Estimates for ideal, clean interfaces

MnPd(101)/ZrGeTe4(010) interface | estimated r2SCAN+rVV10 (remark: this method failed a lab check: work of separation) | work of separation: 1.31 J/m^2
Li(110)/InTaO4(010) interface | estimated r2SCAN+rVV10 (remark: this method failed a lab check: work of separation) | work of separation: 2.41 J/m^2
YCu5(11-21)/Te(10-10) interface | estimated r2SCAN+rVV10 (remark: this method failed a lab check: work of separation) | work of separation: 1.89 J/m^2
Fm-3m ScB12(110) on I4/mmm In(110) | estimated r2SCAN+rVV10 | work of separation: 2.07 J/m^2
AlF3(10-14)/ScAlO3(100) interface | estimated r2SCAN+rVV10 | work of separation: 2.67 J/m^2
La(111) on ReB2(11−20) (rhenium diboride structure) | estimated r2SCAN+rVV10 (remark: this method has passed no lab check, and failed one on pairs that react) | work of separation: 3.58 J/m^2
Sb(0001)/W2C(101) (ζ-Fe2N structure) | estimated r2SCAN+rVV10 (remark: this method has passed no lab check, and failed one on pairs that react) | work of separation: 1.76 J/m^2
AgMg(110)/RuB2(110) (ruthenium diboride structure) | estimated r2SCAN+rVV10 (remark: this method has passed no lab check, and failed one on pairs that react) | work of separation: 2.75 J/m^2
MoP2(010)/ZrB12(100) interface | estimated r2SCAN+rVV10 | work of separation: 2.08 J/m^2
hexagonal NbN(10-10)/cubic CdSe(100) interface | estimated r2SCAN+rVV10 (remark: this method failed a lab check: work of separation) | work of separation: 0.47 J/m^2
Ce(001)/YVO4(110) (zircon structure) | estimated r2SCAN+rVV10 (remark: this method failed a lab check: a work of adhesion's change between two substrates) | work of separation: 1.71 J/m^2
I4/mmm In(110) on Pnma Ni2Si(101) | estimated r2SCAN+rVV10 | work of separation: 2.31 J/m^2
P42/nmc Nb4O5(100) on P212121 Ag2SiO3(010) | estimated r2SCAN+rVV10 (remark: this method failed a lab check: work of separation) | work of separation: 2.42 J/m^2
P63/mmc Tl(10-11) on Pm-3m MgPd(110) | estimated r2SCAN+rVV10 | work of separation: 1.48 J/m^2
Ti2InN(10-10)/Ti2O(10-10) interface | estimated r2SCAN+rVV10 | work of separation: 3.49 J/m^2
HgIn(01-12)/LaOF(100) interface | estimated r2SCAN+rVV10 (remark: this method failed a lab check: work of separation) | work of separation: 0.67 J/m^2